Neural-network predictions

When Ba3SiO5(110) deposited on ferroelectric orthorhombic ZrO2(100) is calculated with ML-r²SCAN+rVV10 (remark: this method failed a lab check), the work of separation is 1.79 J/m².
We ran ML-DFT (r2SCAN) on Ca3Ag8In3 [C2/m, No. 12] and found that its plasma frequency is 4.38 eV.